ML estimates for materials that may not exist (not simulated directly)

K6Mo7S3O21 (space group C2/m), Co on Mo's site, in the growth that favours it most; ML-r²SCAN with HSE06 band edges (remark: further charges may be stable); formation energy with Fermi level in mid gap 3.1 eV
W(110) on Al-ended LiAlO2(101) (γ-LiAlO2 structure); ML-r²SCAN+rVV10 with HSE06 band edges; electron barrier 2.9 eV
ScNiBi (110)/magnesium tantalate (101); ML-r²SCAN+rVV10 (remark: this method failed a lab check); work of separation 1.1 J/m²
tellurium dioxide (100) grown on Sn3GeO8 (001) [I-42m]; ML-r²SCAN+rVV10 with HSE06 band edges; valence offset (film less substrate) 1.3 eV
Ag3SbF8 (space group C222, #21); ML-HSE06; predicted band gap 2.7 eV
Hg3VBe2CsS7 (space group P-1, #2); ML-r²SCAN+rVV10 (remark: without LO-TO splitting); top optical phonon 571 cm-1
RbPbB5O10 (space group P21/c), (010) surface; ML-r2SCAN; surface energy 0.6 J/m2
La2PCuZn4 (space group Amm2, #38), (010) face; ML-r2SCAN; work function 3.5 eV